Values estimated by a neural network for materials that may not exist.

ordered Pu2Hf0.25Zr0.75N4 (space group No. 186) by ML-DFT-r2SCAN => daylight through a 10 nm film 52.0 %
Cl4F2PuRb2 (space group No. 12) by ML-r2SCAN+rVV10 shifted to the HSE06 gap => onset of direct absorption at 10 per μm 4.63 eV
TaAl5SnSe4N (space group P-4m2) by ML-DFT-r2SCAN => mean sound speed 2.67 km/s
Na2(NH3)3BO3N3 (space group Cmc21) by ML-r2SCAN + SOC => conduction spin splitting 0.0 meV
F12GaRhY2 (space group No. 156) by ML-DFT-r2SCAN => hole density of states mass 31.3 m_e
TiSi2N4 (space group Fd-3m) by ML-DFT-r2SCAN => cohesive energy 5.92 eV/atom
a-Zr26.7Pb9.9O63.4 by ML-r2SCAN with HSE06's shift (remark: a learned potential made the glass; this method failed a lab check) => refractive index at 633 nm 2.240
CaY2In4As4 (space group Pmmm) by ML-DFT-r2SCAN => interband ε2 (1.5 eV) 18.5
Nb10ZnRh (space group I-4) by ML-DFT-r2SCAN => elastic constant (C11) 262 GPa
Mg2O14Sb3Y3 (space group No. 166) by ML-r2SCAN shifted to the HSE06 gap => refractive index at 589 nm (along c) 1.91
lutetium monotelluride (space group No. 194) by ML-r2SCAN+rVV10 => net moment 0.000 μB/atom
CeCl8Rb2 (space group No. 12) by ML-r2SCAN+rVV10 shifted to the HSE06 gap => refractive index at 589 nm 1.80